Rough figures, taken from calculations and perturbed at random.

The predicted ideal work of separation (W<sub>sep</sub>) for TbAs(100) on Hf<sub>2</sub>Te(001), using approximate r²SCAN+rVV10, is 0.83 J/m^2.
At the approximate r²SCAN+rVV10 level, the ideal work of separation (W<sub>sep</sub>) for Be(10-11) on TaBO<sub>4</sub>(100) (remark: this method failed a lab check: work of separation) is 1.4 J/m^2.
Entry for Pbam PbZrO3(100) on R3m MoS2(0001): approximate r²SCAN+rVV10 ideal work of separation (W<sub>sep</sub>) = 0.42 J/m^2.
When CeO<sub>2</sub>(110) on KH(110) is treated with approximate r²SCAN+rVV10, the ideal work of separation (W<sub>sep</sub>) is 1.5 J/m^2.
The table lists the approximate r²SCAN+rVV10 ideal work of separation (W<sub>sep</sub>) for SmRh(100) on YMg(100) as 4.07 J/m^2.
In the approximate r²SCAN+rVV10 description of the interface between Ni(001) and FeB-structured TiB(101) (remark: this method failed its lab check), the separation work is 3.99 J/m^2.
